Machine-learning estimates, not calculations

| Compound | Case | Functional | Remark | Result |
|---|---|---|---|---|
| ZB GaAs | defect pair of iodine replacing arsenic and silicon replacing gallium | ML-predicted hybrid DFT (HSE06) | - | binding energy (> 0 is attractive) for (I<sub>As</sub>-Si<sub>Ga</sub>)<sup>-</sup> from I<sub>As</sub><sup>0</sup> + Si<sub>Ga</sub><sup>+</sup> + 2 e⁻ 0.29 eV |
| diamond cubic Si | defect pair of substitutional antimony and copper in an interstitial position | surrogate hybrid DFT (HSE06) | shallow levels aren't counted | (+/0) CTL above the VBM 0.89 eV |